Machine-learning estimates, not calculations

A F–N defect pair (F_O–N_i) in m-ZrO2 was studied in ML-estimated HSE06, where its binding energy of the complex for neutral pair from neutral constituents (positive = bound) equals 3 eV.
Within ML-predicted HSE06, Li on Al's site next to interstitial C in alpha-Al2O3 [R-3c] is found to have a binding energy of the complex for (Li_Al-C_i)′′′′ formed from Li_Al′′ + C_i′′ (positive = bound) of -1.12 eV.
A W–C defect pair (W_Hf–C_i) in monoclinic HfO2 was studied in ML-estimated HSE06, where its binding energy of the complex for (W_Hf-C_i)′ formed from W_Hf^{×} + C_i′ (positive = bound) equals 1.44 eV.
A B–N defect pair (B_Si–N_i) in 4H-SiC was studied in estimated HSE06, where its binding energy of the complex for neutral pair from neutral constituents (positive = bound) equals 2.94 eV.
Within surrogate r2SCAN, Co_i diffusion in diamond-cubic C (2+ charge state) is found to have a migration barrier of 2.13 eV.
An O–N defect pair (O_As–N_i) in GaAs was studied in surrogate HSE06 (remark: shallow levels aren't counted), where its trap level Et − Ev (+/0) equals 0.02 eV.
An Al–Li defect pair (Al_Zr–Li_i) in monoclinic ordered Hf0.5Zr0.5O2 [Pc] (chemically ordered alloy) was studied in ML-HSE06 (remark: shallow levels aren't counted), where its trap depth Ec − Et (+/0) equals 4.87 eV.
An Al–P defect pair (AlTi–PTi) in anatase (TiO2) was studied in estimated HSE06, where its binding energy of the complex for (Al_Ti-P_Ti)^{••} formed from Al_Ti^{•} + P_Ti^{•} (positive = bound) equals 0.44 eV.
Within ML-HSE06, P on In's site next to Ta on In's site in zinc-blende InP [F-43m] is found to have a binding energy of the complex for (P_In-Ta_In)^{••••} formed from P_In^{••} + Ta_In^{••} (positive = bound) of -1.09 eV.
A Hf–La defect pair (HfGa–LaGa) in beta-Ga2O3 was studied in surrogate HSE06 (remark: shallow levels aren't counted), where its trap depth Ec − Et (2+/+) equals 3.86 eV.
A Cl–Fe defect pair (Cl_i–Fe_i) in bixbyite Y2O3 was studied in ML-estimated HSE06, where its binding energy of the complex for (Cl_i-Fe_i)^{×} formed from Cl_i′ + Fe_i^{•} (positive = bound) equals 0.66 eV.
Within surrogate HSE06, a C–C defect pair (C_Ga–C_i) in GaN (remark: shallow levels aren't counted) is found to have a trap level Et − Ev (2+/+) of 1.22 eV.
Within ML-predicted HSE06, C on Si's site next to Fe on Si's site in α-quartz SiO2 [P3221] is found to have a binding energy of the complex for (C_Si-Fe_Si)^{••} formed from C_Si^{•} + Fe_Si^{•} (positive = bound) of 0.01 eV.
Within ML-HSE06, the complex formed by a B substitutional on Zn and a Si substitutional on O in wurtzite ZnO (remark: shallow levels aren't counted) is found to have a trap level Et − Ev (3+/+) of 0.7 eV.
Within estimated HSE06, an Au–Co defect pair (Au_Si–Co_i) in Si is found to have a binding energy of the complex for (Au_Si-Co_i)′ formed from Au_Si′ + Co_i^{×} (positive = bound) of 1.36 eV.
A La–Nb defect pair (LaAl–NbAl) in AlN was studied in estimated HSE06, where its binding energy of the complex for (La_Al-Nb_Al)^{•} formed from La_Al^{×} + Nb_Al^{•} (positive = bound) equals 0.3 eV.
Nb_i diffusion in MgO (5+ charge state) was studied in ML-predicted r2SCAN, where its migration barrier equals 3.57 eV.
C on O's site next to N on O's site in ZrSiO4 [I41/amd] was studied in ML-HSE06 (remark: shallow levels aren't counted), where its trap level Et − Ev (+/0) equals 3.75 eV.
Within ML-HSE06, P on O's site next to a vacancy of In in bixbyite In2O3 [Ia-3] is found to have a binding energy of the complex for n-type limit, EF = Ec (positive = bound) of 3.19 eV.
A Cu–O defect pair (Cu_i–O_i) in hexagonal La2O3 was studied in surrogate HSE06 (remark: shallow levels aren't counted), where its trap level Et − Ev (3+/2+) equals 0.5 eV.
Diffusion of O-site C via O vacancies in tetragonal SnO (neutral charge state) was studied in ML-r2SCAN, where its migration barrier equals 1.53 eV.